# ML estimates for materials that may not exist

AgNbO₃/SrSn₀.₅Ti₀.₅O₃ heterojunction (substrate: Ba₀.₅Ca₀.₅ZrO₃(001)) by an ML model of a dielectric-dependent hybrid+SOC (remark: this method failed a lab check) → Ec(SrSn₀.₅Ti₀.₅O₃) - Ec(AgNbO₃) 1.6 eV
β-(Al₀.₁₂₅Ga₀.₈₇₅)₂O₃/β-Al₁.₂₅In₀.₂₅Ga₀.₅O₃ heterojunction (substrate: β-Al₁.₂₅In₀.₅Ga₀.₂₅O₃(2̄01)) by an ML model of a dielectric-dependent hybrid+SOC (remark: this method failed a lab check) → Ec(β-Al₁.₂₅In₀.₂₅Ga₀.₅O₃) - Ec(β-Al₀.₂₅Ga₁.₇₅O₃) 0.6 eV
PbSnO3/SrZrO3 on KNbO3(001) by an ML model of a dielectric-dependent hybrid+SOC (remark: this method failed a lab check) → Ec(SrZrO₃) - Ec(PbSnO₃) 1.8 eV
Ba0.5Ca0.5Hf0.25Sn0.75O3/Sr0.5Pb0.5TiO3 on CaZr0.75Ti0.25O3(001) by an ML model of a dielectric-dependent hybrid+SOC (remark: this method failed a lab check) → Ec(Sr₀.₅Pb₀.₅TiO₃) - Ec(Ba₀.₅Ca₀.₅Hf₀.₂₅Sn₀.₇₅O₃) -1.0 eV
NaTaO3/Ca0.5Pb0.5SnO3 on LaScO3(001) by an ML model of a dielectric-dependent hybrid+SOC (remark: this method failed a lab check) → Ec(Ca₀.₅Pb₀.₅SnO₃) - Ec(NaTaO₃) 0.0 eV
PbTiO3/Ba0.5Ca0.5Hf0.75Ge0.25O3 on CaHfO3(001) by an ML model of a dielectric-dependent hybrid+SOC (remark: this method failed a lab check) → Ec(Ba₀.₅Ca₀.₅Hf₀.₇₅Ge₀.₂₅O₃) - Ec(PbTiO₃) 2.5 eV
PbSn0.75Ti0.25O3/KTa0.25Nb0.75O3 on PbZr0.25Sn0.75O3(001) by an ML model of a dielectric-dependent hybrid+SOC (remark: this method failed a lab check) → Ec(KTa₀.₂₅Nb₀.₇₅O₃) - Ec(PbSn₀.₇₅Ti₀.₂₅O₃) -1.0 eV
β-(Al₀.₆₂₅Ga₀.₃₇₅)₂O₃/β-Al₀.₂₅In₀.₂₅Ga₁.₅O₃ heterojunction (substrate: β-AlIn₀.₂₅Ga₀.₇₅O₃(010)) by an ML model of a dielectric-dependent hybrid+SOC (remark: this method failed a lab check) → Ec(β-Al₀.₂₅In₀.₂₅Ga₁.₅O₃) - Ec(β-Al₁.₂₅Ga₀.₇₅O₃) -1.3 eV
BaGeO3/CaZrO3 on KNb0.5Sb0.5O3(001) by an ML model of a dielectric-dependent hybrid+SOC (remark: this method failed a lab check) → Ec(CaZrO₃) - Ec(BaGeO₃) 3.8 eV
β-Al₀.₇₅In₀.₅Ga₀.₇₅O₃/β-(Al₀.₃₇₅Ga₀.₆₂₅)₂O₃ heterojunction (substrate: β-AlGaO₃(010)) by an ML model of a dielectric-dependent hybrid+SOC (remark: this method failed a lab check) → Ec(β-Al₀.₇₅Ga₁.₂₅O₃) - Ec(β-Al₀.₇₅In₀.₅Ga₀.₇₅O₃) 1.0 eV
LaScO₃/Ba₀.₅Sr₀.₅TiO₃ heterojunction (substrate: SrTiO₃(001)) by an ML model of a dielectric-dependent hybrid+SOC (remark: this method failed a lab check) → Ec(Ba₀.₅Sr₀.₅TiO₃) - Ec(LaScO₃) -2.7 eV
β-(Al₀.₇₅In₀.₂₅)₂O₃/β-AlIn₀.₅Ga₀.₅O₃ heterojunction (substrate: β-Al₀.₂₅In₀.₅Ga₁.₂₅O₃(010)) by an ML model of a dielectric-dependent hybrid+SOC (remark: this method failed a lab check) → Ec(β-AlIn₀.₅Ga₀.₅O₃) - Ec(β-Al₁.₅In₀.₅O₃) -0.7 eV
Ca₀.₅Pb₀.₅SnO₃/Ba₀.₅Ca₀.₅HfO₃ heterojunction (substrate: SrZr₀.₅Ti₀.₅O₃(001)) by an ML model of a dielectric-dependent hybrid+SOC (remark: this method failed a lab check) → Ec(Ba₀.₅Ca₀.₅HfO₃) - Ec(Ca₀.₅Pb₀.₅SnO₃) 1.6 eV
KNbO₃/BaGeO₃ heterojunction (substrate: KTa₀.₅Nb₀.₅O₃(001)) by an ML model of a dielectric-dependent hybrid+SOC (remark: this method failed a lab check) → Ec(BaGeO₃) - Ec(KNbO₃) -1.1 eV
YAl0.5Sc0.5O3/La0.5Bi0.5Al0.25Sc0.75O3 on LSAT(001) by an ML model of a dielectric-dependent hybrid+SOC (remark: this method failed a lab check) → Ec(La₀.₅Bi₀.₅Al₀.₂₅Sc₀.₇₅O₃) - Ec(YAl₀.₅Sc₀.₅O₃) -2.2 eV
PbTi₀.₅Ge₀.₅O₃/SrGeO₃ heterojunction (substrate: LSAT(001)) by an ML model of a dielectric-dependent hybrid+SOC (remark: this method failed a lab check) → Ec(SrGeO₃) - Ec(PbTi₀.₅Ge₀.₅O₃) -1.8 eV
β-Al₀.₇₅In₀.₅Ga₀.₇₅O₃/β-Ga₂O₃ heterojunction (substrate: β-AlGaO₃(010)) by an ML model of a dielectric-dependent hybrid+SOC (remark: this method failed a lab check) → Ec(β-Ga₂O₃) - Ec(β-Al₀.₇₅In₀.₅Ga₀.₇₅O₃) 0.1 eV
β-(In₀.₂₅Ga₀.₇₅)₂O₃/β-(Al₀.₇₅In₀.₂₅)₂O₃ heterojunction (substrate: β-Al₀.₇₅In₀.₅Ga₀.₇₅O₃(2̄01)) by an ML model of a dielectric-dependent hybrid+SOC (remark: this method failed a lab check) → Ec(β-Al₁.₅In₀.₅O₃) - Ec(β-In₀.₅Ga₁.₅O₃) 1.1 eV
Sr₀.₅Pb₀.₅Sn₀.₅Ti₀.₅O₃/Ba₀.₅Ca₀.₅ZrO₃ heterojunction (substrate: SrTiO₃(001)) by an ML model of a dielectric-dependent hybrid+SOC (remark: this method failed a lab check) → Ec(Ba₀.₅Ca₀.₅ZrO₃) - Ec(Sr₀.₅Pb₀.₅Sn₀.₅Ti₀.₅O₃) 0.6 eV
Y0.5Bi0.5ScO3/NaNb0.75Sb0.25O3 on LSAT(001) by an ML model of a dielectric-dependent hybrid+SOC (remark: this method failed a lab check) → Ec(NaNb₀.₇₅Sb₀.₂₅O₃) - Ec(Y₀.₅Bi₀.₅ScO₃) -1.6 eV
β-Al₀.₅In₀.₂₅Ga₁.₂₅O₃/β-(Al₀.₇₅In₀.₂₅)₂O₃ heterojunction (substrate: β-AlGaO₃(010)) by an ML model of a dielectric-dependent hybrid+SOC (remark: this method failed a lab check) → Ec(β-Al₁.₅In₀.₅O₃) - Ec(β-Al₀.₅In₀.₂₅Ga₁.₂₅O₃) 0.6 eV
SrZr₀.₇₅Sn₀.₂₅O₃/PbZr₀.₂₅Ti₀.₇₅O₃ heterojunction (substrate: KNbO₃(001)) by an ML model of a dielectric-dependent hybrid+SOC (remark: this method failed a lab check) → Ec(PbZr₀.₂₅Ti₀.₇₅O₃) - Ec(SrZr₀.₇₅Sn₀.₂₅O₃) -2.4 eV
CaHf₀.₇₅Sn₀.₂₅O₃/KNbO₃ heterojunction (substrate: SrTiO₃(001)) by an ML model of a dielectric-dependent hybrid+SOC (remark: this method failed a lab check) → Ec(KNbO₃) - Ec(CaHf₀.₇₅Sn₀.₂₅O₃) -3.5 eV
β-Al0.5In0.25Ga1.25O3/β-Al1.5In0.5O3 on β-Ga2O3(001) by an ML model of a dielectric-dependent hybrid+SOC (remark: this method failed a lab check) → Ec(β-Al₁.₅In₀.₅O₃) - Ec(β-Al₀.₅In₀.₂₅Ga₁.₂₅O₃) 0.6 eV